# Machine-learning estimates for real and hypothetical materials

| Crystal | Space group | Case | Method | Remark | Result |
|---|---|---|---|---|---|
| SiSe2 | I41/acd | I on Se's site | ML-hybrid DFT (HSE06) | further charges may be stable | (+1/0) charge transition level above the VBM 1.90 eV |
| gallium(III) sulfide | Cc | substitutional magnesium impurity at the gallium site (MgGa) | ML-hybrid DFT (HSE06) | further charges may be stable | (+1/0) charge transition level above the VBM 0.25 eV |
| BaAl3Zn16Ga27 | P3m1 | - | ML-DFT (r2SCAN) | - | formation enthalpy 0.02 eV per atom |
| β-Al0.25In0.25Ga1.5O3/β-Al0.5In0.5GaO3 on β-Al0.75Ga1.25O3(−201) | - | - | an ML model of a dielectric-dependent hybrid+SOC | this method failed a lab check | conduction band offset E<sub>c</sub>(β-Al<sub>0.5</sub>In<sub>0.5</sub>GaO<sub>3</sub>) − E<sub>c</sub>(β-Al<sub>0.25</sub>In<sub>0.25</sub>Ga<sub>1.5</sub>O<sub>3</sub>) -0.04 eV |
| Ca<sub>3</sub>Au/GaP(110) interface | - | - | ML-DFT (r2SCAN) | - | interfacial energy -1.00 J m⁻² |
| RbCrHBr4 | P-1 | - | ML-r2SCAN+U | - | formation enthalpy -1.11 eV per atom |
| In2PAs | I-42d | As and P on each other's sites, charge: 0 | ML-r2SCAN+rVV10 | - | ΔE for site exchange of a nearby atom pair 0.06 eV |
| BaAl<sub>4</sub>O<sub>7</sub> | Pnma | substitutional rubidium impurity at the barium site (RbBa) | ML-DD-RSH-CAM | further charges may be stable | (0/-1) charge transition level above the VBM 2.46 eV |
| orthorhombic SiSe<sub>2</sub>(100) contacted by cubic Nb(111) | - | - | ML-r2SCAN+rVV10 with HSE06 band edges | this method failed a lab check | E<sub>c</sub> − E<sub>F</sub> at the interface 1.14 eV |
| Ti<sub>0.82</sub>Lu<sub>0.18</sub>O<sub>1.91</sub> glass | - | - | ML-r2SCAN+rVV10 | a learned potential made the glass | material density 5.01 g/cc |
| GeScAlO<sub>x</sub>N<sub>y</sub> glass (Ge:Sc:Al = 64:28:8, O:N = 83:17) | - | - | ML-DFT (r2SCAN) | a learned potential made the glass | per-atom formation energy -2.26 eV per atom |
| Mn<sub>3</sub>PdO<sub>8</sub>·4H<sub>2</sub>O | P-1 | - | ML-hybrid DFT (HSE06) | - | estimated E<sub>g</sub> 2.68 eV |